Estimates, from a fitted model

# ML-estimated highest optical mode frequency [wavenumbers]; ML-estimated energy of formation [eV/atom]; ML-estimated thermal conductivity [W/(cm K)]; ML-estimated θ_D [K]; ML-estimated incompressibility [GPa]
Fe₃Nb₆O₁₁ (space group P3̄m1, No. 164): 665 -2.30 0.0396 477 179
BaAlSn0.98Si0.02H: 1156 -0.56 0.0344 284 39.8
K2NaIn0.99Cr0.01F6: 528 -2.98 0.0225 344 42.9
NiAs₃: 292 -0.19 0.162 328 109
Mg₂GaPN₄: 983 -1.07 0.111 731 170
TlNbO₄: 812 -2.01 0.0266 326 156
FeCl₀.₆I₂.₄O₉: 942 -0.49 0.0159 259 42.9
Si₀.₈Ge₀.₂O₂: 1174 -2.92 0.0409 522 45.6
HfIn2S5: 372 -1.13 0.0141 262 64
NdCo₃(InO₃)₄: 671 -1.91 0.0292 460 190
KMo₂O₆: 978 -2.08 0.0319 294 38.4
In₂Ti₂O₇: 818 -2.65 0.0246 530 207
Ba₂Ag₀.₀₆Cu₀.₉₄WO₆: 836 -2.54 0.0237 335 124
FeCoO₃: 646 -1.52 0.111 579 223
Cs₂SiCl₆: 485 -1.90 0.0061 136 10.6
Fe₃H₁₆Si₄Se₄N₄: 2388 -0.33 0.0216 291 20.8
RuInO₄ (space group P2₁/c, No. 14): 750 -1.37 0.078 481 186
Ba₂GaGe₃: 240 -0.60 0.0352 250 45.2
YIn₃B₄O₁₂: 1338 -2.58 0.0469 506 158
YGaAu: 205 -0.82 0.153 276 104
CoSeH₂O₅: 2329 -1.05 0.0229 359 47.5
Na₆CuCl₈: 265 -1.83 0.0139 262 23.7
Mg₂FeF₆: 551 -3.39 0.0408 555 99
RbIF4: 533 -2.00 0.0069 162 16.6